# Surrogate-model predictions for possibly hypothetical materials (not simulated directly)

ML-r2SCAN run on orthorhombic Ti4Ga2Cu6Si5Pt3 (Ibam) finished: reflectance (650 nm) = 53 %
ML-r2SCAN run on monoclinic Y3Cu2Au4 (C2/m) finished: reflectance (650 nm) = 72 %
ML-r2SCAN run on cubic Ba2Rh2O7 (Fd-3m) finished: reflectance (650 nm) = 23 %
ML-r2SCAN run on orthorhombic La3PdIr2Ga2Ge (Amm2) finished: reflectance (650 nm) = 53 %
ML-r2SCAN+rVV10 run on monoclinic PdPtSe4 (C2/m) finished: reflectance (650 nm) = 59 %
ML-r2SCAN run on tetragonal Y2NiAu (P4/mmm) finished: reflectance (650 nm) = 47 %
ML-r2SCAN run on Y4Ga3Al (Pmm2) finished: reflectance (650 nm) = 47 %
ML-r2SCAN run on TaAl5Si2Rh (R3m) finished: reflectance (650 nm) = 52 %
ML-r2SCAN run on Pa3Zn8Sn3 (Immm) finished: reflectance (650 nm) = 61 %
ML-r2SCAN run on Sr2Pd7Hf12 (R-3m) finished: reflectance (650 nm) = 54 %
ML-r2SCAN run on orthorhombic Sc6Co2Sn (Immm) finished: reflectance (650 nm) = 54 %
ML-r2SCAN run on orthorhombic CaScAl2 (Cmcm) finished: reflectance (650 nm) = 56 %
ML-r2SCAN run on orthorhombic Mn4Ga4CoMo4Ir3 (Cmmm) finished: reflectance (650 nm) = 55 %
ML-r2SCAN run on tetragonal Rh3Au4Bi (I4/mmm) finished: reflectance (650 nm) = 63 %
ML-r2SCAN run on Ba2Ca2FePd3Rh (P3) finished: reflectance (650 nm) = 48 %
ML-r2SCAN+rVV10 run on rhombohedral ZnRuTe3 (R-3m) finished: reflectance (650 nm) = 44 %
ML-r2SCAN run on cubic TiAlAgZn (F-43m) finished: reflectance (650 nm) = 48 %
ML-r2SCAN+rVV10 run on La4IrPTe2 (P2/m) finished: reflectance (650 nm) = 30 %
ML-r2SCAN+rVV10 run on tetragonal SrAg2Bi2 (I4/mmm) finished: reflectance (650 nm) = 46 %
ML-r2SCAN run on tetragonal Y4Pd3Ga16 (P4/mmm) finished: reflectance (650 nm) = 63 %
ML-r2SCAN run on tetragonal YVRu2 (P4/mmm) finished: reflectance (650 nm) = 62 %
ML-r2SCAN run on trigonal Si2RuRh9 (P-3m1) finished: reflectance (650 nm) = 72 %
ML-r2SCAN run on tetragonal SrHf4Ru5 (P4/mmm) finished: reflectance (650 nm) = 50 %
ML-r2SCAN run on Hf12Sn2B6SbPb3 (P1) finished: reflectance (650 nm) = 50 %
ML-r2SCAN run on Ga2Ge2IrRu2Pt (R3m) finished: reflectance (650 nm) = 50 %
ML-r2SCAN run on orthorhombic Ag2In10Sn (Fmmm) finished: reflectance (650 nm) = 87 %
ML-r2SCAN run on tetragonal Zn3GaIn12 (P4/mmm) finished: reflectance (650 nm) = 91 %
ML-r2SCAN run on hexagonal Hf4AlSnC2 (P-6m2) finished: reflectance (650 nm) = 50 %
ML-r2SCAN run on tetragonal Fe3Ag (I4/mmm) finished: reflectance (650 nm) = 60 %
ML-r2SCAN run on orthorhombic ScZnGa2 (Cmcm) finished: reflectance (650 nm) = 59 %
ML-r2SCAN run on tetragonal Sm2Pd5Sn (I4mm) finished: reflectance (650 nm) = 55 %
ML-r2SCAN run on tetragonal Al4Zn2Zr (I4/mmm) finished: reflectance (650 nm) = 60 %